the InAlP (In content 37.5%)/Al0.5625Ga0.4375As0.25Sb0.75 heterojunction, pseudomorphic on GaAs0.875P0.125(110) was studied in ML-HSE06+SOC (remark: this method failed a lab check), where its conduction-band offset (Al0.5625Ga0.4375As0.25Sb0.75 minus In0.375Al0.625P) equals -0.1 eV.
Within ML-HSE06+SOC, the GaAsP (P content 56.25%)/GaP heterojunction, pseudomorphic on Ge0.9Sn0.1(001) (remark: this method failed a lab check) is found to have a conduction-band offset (GaP minus GaAs0.4375P0.5625) of -0.2 eV.